Calculated results with some random noise added

monoclinic HfO2, nearest-neighbor pair of a vacancy on the O site and Sr at a Hf site by approximate HSE06 (remark: the host may rearrange around Sr_Hf–v_O(+2); a lower state of Sr_Hf–v_O(+2) may be missing; the host may rearrange around Sr_Hf(0)) => binding energy (positive if they attract) (Sr_Hf(0) + v_O(+2) → Sr_Hf–v_O(+2)) 1.49 eV